Learned estimates of DFT results for known or invented materials (not calculations).

With ML-r2SCAN, we obtain for a (110)-oriented surface of F1 O3 P1 Sr1 (#14) (from the bulk band edges) a valence band maximum below the vacuum level of 7.4 eV.
With ML-RPBE, we obtain for a (001)-oriented surface of Ag1 Au3 Ba4 (#85) a hydrogen adsorption energy calculated with the RPBE functional of -0.2 eV.
With ML-r2SCAN, we obtain for TiCu5Co6 (P21) an E_f of 0.0 eV atom⁻¹.
Calculations on BMgReN4 (P4122) with ML-HSEsol yield an estimated band gap of 2.3 eV.
Calculations on a (170)-oriented surface of Ge1 Mg5 (#65) with an ML model of the study of adsorption in HSE06+D4 (starting from r²SCAN's structures) yield a HSE06-D4 adsorption energy of CO of -0.7 eV.
Calculations on HfSnS4 (P21) with ML-r2SCAN yield an average electron effective mass of 0.6 mₑ.
With ML-r²SCAN with HSE06 band edges, we obtain for a MgAg/Si (111) Schottky contact, with segregated Pt (remark: this method failed a lab check) an n-type barrier height of 0.5 eV.
With ML-r2SCAN, we obtain for a Sc5Pb3/InAlAs2 (110) Schottky contact an interface energy E_int of -0.7 J/m².
With ML-r²SCAN+rVV10 with HSE06 band edges, we obtain for the Zr (10-10)/ML BiOCl contact (remark: this method failed a lab check) an n-type barrier height of 0.2 eV.
With ML-r2SCAN, we obtain for Al6 S11 Zn2 (#5) an estimated band gap of 3.1 eV.
Calculations on 2L-Re3Se4Br with ML-r²SCAN+rVV10 (remark: this method failed a lab check) yield a W_sep of 0.33 J/m².
With ML-r2SCAN, we obtain for a (100)-oriented surface of Al4 Ba4 Ca1 O28 Si8 Sr1 (#42) a valence band maximum below the vacuum level of 6.4 eV.
With ML-r²SCAN+rVV10, we obtain for non-crystalline C82Si12N6 (density 3.321 g/cm³) (remark: a learned potential made the glass) an E of 581 GPa.
With ML-RPBE, we obtain for the (0001) surface of InHf3C2 (P63/mmc) a nitrogen adsorption energy calculated with the RPBE functional of -2.5 eV.
With ML-r2SCAN, we obtain for a (100)-oriented surface of Ag1 As1 La1 O1 (#129) a workfunction of 3.6 eV.
Calculations on a (31-1)-oriented surface of Mg1 O12 P4 V1 (#15) with ML-r2SCAN yield an E_ads(C) from r2SCAN of 3.7 eV.
With ML-r2SCAN, we obtain for dilute-limit Pd incorporation in Ru (#194) an enthalpy of solution from the pure element of 0.7 eV.
With ML-r2SCAN, we obtain for LiCeMn3SiNi6S13 (P21/m) an E_f of -0.9 eV atom⁻¹.
With an ML model of a learned potential, we obtain for non-crystalline S51Sb6Se43 a volumetric mass density of 3.2 g cm⁻³.
Calculations on the a-Ga0.5Hf0.5O1.5N0.17–4H-SiC interface with ML-r²SCAN with hybrid band edges (remark: a learned potential made the glass; this method failed a lab check) yield an electron barrier height of 0.2 eV.
Calculations on Ba1 F4 Mg1 (#36) with ML-r²SCAN+rVV10 (remark: without LO-TO splitting) yield a highest Γ-point phonon frequency of 529 1/cm.
With ML-BEEF-vdW, on RPBE's structures, we obtain for a (001)-oriented surface of Al4 Co1 Ge2 Lu2 (#139) a BEEF-vdW nitrogen adsorption energy E_ads of -0.3 eV.
Calculations on non-crystalline Ge23Si13S64 with ML-r²SCAN+D3 (remark: a learned potential made the glass) yield an estimated gap without tail states of 2.4 eV.
Calculations on the KSbO3/BaxSr1−xTiO3 (x = 0.5) interface, coherently strained to (001)-oriented SrTiO3 with an ML model of a dielectric-dependent hybrid + SOC (remark: this method failed a lab check) yield a conduction-band edge of Ba0.5Sr0.5TiO3 above that of KSbO3 of 2.6 eV.
With ML-r2SCAN, we obtain for Ga22 Mg3 Pt18 Ta3 (#111) an estimated band gap of 0.0 eV.
With ML-r2SCAN, we obtain for the (10-10) surface of Zn3In2Ga3 (P63/mmc) a surface energy σ of 0.5 J/m².
With ML-r2SCAN, we obtain for Al9 In1 Si3 (#12) an estimated band gap of 0.0 eV.
With ML-r²SCAN+rVV10, we obtain for Ge1 S12 Sn2 Zr3 (#2) a r2SCAN-BTE orientationally averaged lattice thermal conductivity at 300 K in the isotopically pure limit of 1.9 W/mK.
Calculations on the (111) surface of Ba3GeI2 (Fddd) (from the bulk band edges) with ML-r²SCAN+rVV10 yield a valence band maximum below the vacuum level of 2.4 eV.
With ML-r²SCAN+U, with HSE06's ε∞, we obtain for K2CrCl5·H2O (Pnma) a static dielectric constant κ of 5.7.
Calculations on NiAl(110) on MgGa2O4(001) (spinel structure) with ML-r²SCAN+rVV10 with HSE06 band edges yield an n-type barrier height of 1.3 eV.
Calculations on RuAl (110)/thortveitite-structured Sc2Si2O7 (110) with ML-r²SCAN+rVV10 with HSE06 band edges yield an n-type barrier height of 2.0 eV.